Surrogate-model predictions

Mg(0001) on Si-ended Mo3Si(110) (A15 structure)
functional: ML-r2SCAN+rVV10
remark: this method has passed no lab check, and failed one on pairs that react
work of separation: 2 J/m²

F-43m CdTe(100) on R-3m CuAlO2(01-12)
functional: ML-r2SCAN+rVV10
work of separation: 0.41 J/m²

cobalt(0001) bonded to N-terminated ε-Fe2N-type ditantalum nitride (−12−11)
functional: ML-r2SCAN+rVV10
remark: this method has passed no lab check, and failed one on pairs that react
work of separation: 3.78 J/m²

Im-3m V(110) on Cmce KO(111)
functional: ML-r2SCAN+rVV10
remark: this method failed a lab check: work of separation
work of separation: 0.47 J/m²

tetragonal Ti5Si4(101)/bcc lithium(100) junction
functional: ML-r2SCAN+rVV10
work of separation: 2 J/m²

η′-Cu6Sn5(100)/hexagonal potassium antimonide (10-11) junction
functional: ML-r2SCAN+rVV10
remark: this method failed a lab check: work of separation
work of separation: 0.91 J/m²

hexagonal Ti2InN(0001)/hexagonal BaAgSb(0001) junction
functional: ML-r2SCAN+rVV10
remark: this method failed a lab check: work of separation
work of separation: 0.66 J/m²

perovskite yttrium scandate (001)/tetragonal zinc fluoride (100) junction
functional: ML-r2SCAN+rVV10
work of separation: 2.35 J/m²

orthorhombic nickel germanide (101)/hexagonal Sc5Si3(0001) junction
functional: ML-r2SCAN+rVV10
work of separation: 3.05 J/m²

rhombohedral NaInSe2(01-12)/B1 potassium iodide (110) junction
functional: ML-r2SCAN+rVV10
work of separation: 0.36 J/m²

WC-type molybdenum phosphide (0001)/cubic lanthanum hexaboride (111) junction
functional: ML-r2SCAN+rVV10
work of separation: 3.6 J/m²

bcc vanadium(110)/hexagonal magnesium(0001) junction
functional: ML-r2SCAN+rVV10
work of separation: 2.61 J/m²

cubic lanthanum hexaboride (111)/hexagonal indium nitride (10-10) junction
functional: ML-r2SCAN+rVV10
remark: this method failed a lab check: work of separation
work of separation: 1.79 J/m²

cubic cesium hexachloroplumbate(IV) (100)/rhombohedral barium hexafluorotitanate (01-12) junction
functional: ML-r2SCAN+rVV10
work of separation: 0.17 J/m²

orthorhombic Y3Ge4(001)/tetragonal Ba4Sb2O(001) junction
functional: ML-r2SCAN+rVV10
remark: this method failed a lab check: work of separation
work of separation: 1.1 J/m²

orthorhombic strontium hafnate (010)/orthorhombic LaAsTe(001) junction
functional: ML-r2SCAN+rVV10
work of separation: 1.43 J/m²

hexagonal nickel arsenide (10-11)/hexagonal titanium(10-10) junction
functional: ML-r2SCAN+rVV10
work of separation: 4.13 J/m²

tetragonal molybdenum dioxide (101)/hexagonal LiPd(10-10) junction
functional: ML-r2SCAN+rVV10
work of separation: 2.27 J/m²

rhodium(001) bonded to zircon-type hafnium silicate (100)
functional: ML-r2SCAN+rVV10
remark: this method failed a lab check: a work of adhesion's change between two substrates
work of separation: 1.25 J/m²

P63/mcm Sc5Ge3(10-10) on Pnma ZrPtGe(100)
functional: ML-r2SCAN+rVV10
work of separation: 3.11 J/m²

gallium(010) bonded to wurtzite-type zinc oxide (11−20)
functional: ML-r2SCAN+rVV10
remark: this method failed a lab check: a work of adhesion's change between two substrates
work of separation: 1.38 J/m²

P63/mmc V2AlC(0001) on Fm-3m SnTe(110)
functional: ML-r2SCAN+rVV10
remark: this method failed a lab check: work of separation
work of separation: 2.27 J/m²

cubic MgPd(111)/hexagonal nickel antimonide (10-10) junction
functional: ML-r2SCAN+rVV10
work of separation: 2.14 J/m²

hexagonal Pt2B(0001)/trigonal Ni2In3(0001) junction
functional: ML-r2SCAN+rVV10
work of separation: 2.97 J/m²